- Fd-3m ZnGa2O4(111) on P3221 SiO2(10-10): ML-r2SCAN+rVV10 (remark: this method failed a lab check) work of separation 3.02 J/m²
- Sr7LaMg7In17O41 in P-6m2: ML-DFT-r2SCAN estimated band gap 2.42 eV
- Hf6Ge3C4 in P-6m2: ML-DFT-PBEsol bulk modulus 175 GPa
- Ca3Mg2O7 in Cc: ML-r2SCAN+U estimated band gap 3.59 eV
- Ra2GeAs2 in P21/c: ML-DFT-r2SCAN electronic permittivity 9.9
- Be4MnSe4S in Cm: ML-r2SCAN and PBEsol+U electronic permittivity 6.13
- YTaO4(010)/Ba2ZnN2(001): ML-r2SCAN+rVV10 with HSE06 band edges valence offset (film less substrate) -4.86 eV
- CuCdSb in F-43m: ML-DFT-r2SCAN shear modulus 23.5 GPa